A fitted model's guesses for real and hypothetical materials:

Calculations on K₂Na₂MgU₃N₈ (space group R32) (temp. 300 K) with ML-r2SCAN meta-GGA yield a lattice contribution to the thermal conductivity of 4.6 W/m-K.